Estimates for ideal, clean interfaces

Calculations on a film of tetragonal BaSe3(001) on tetragonal HfO2(001) with ML-r²SCAN+rVV10 yield an interface separation energy of 0.61 J/m2.